{"formula": "CaCeReH₆", "sg": "F-43m, cubic", "xc": "ML-r2SCAN with spin–orbit coupling", "spin-orbit-induced spin splitting in the conduction band [meV]": 18.1}
{"formula": "P4/mmm PdHg(110) on F-43m GaAs(100), fit 2", "xc": "ML-r2SCAN+rVV10", "shortest distance across the interface [Å]": 2.44}
{"formula": "Y2PSe", "sg": "R-3m", "xc": "ML-r2SCAN", "real part of the dielectric function at 633 nm": 2.4}
{"formula": "Ba₂CoRh", "sg": "P2₁/m, monoclinic", "xc": "ML-r2SCAN", "lowest of the three principal unscreened plasma energies [eV]": 1.31}
{"formula": "InCu₂Ni₂", "sg": "R-3, rhombohedral", "xc": "ML-r2SCAN", "imaginary part of the interband dielectric function at 0.5 eV": 58}
{"formula": "body-centered tetragonal In(110) on an orthorhombic GeSe(100) substrate", "xc": "ML-r2SCAN+rVV10", "shortest distance across the interface [Å]": 3.04}
{"formula": "barium metavanadate", "sg": "R-3, rhombohedral", "xc": "ML-r2SCAN shifted to the HSE06 gap", "V-number": 16.1}
{"formula": "CsKCuPO₄", "sg": "P2₁2₁2₁, orthorhombic", "xc": "ML-r2SCAN", "F_vib including zero-point energy at 200 K [meV per atom]": 45.4}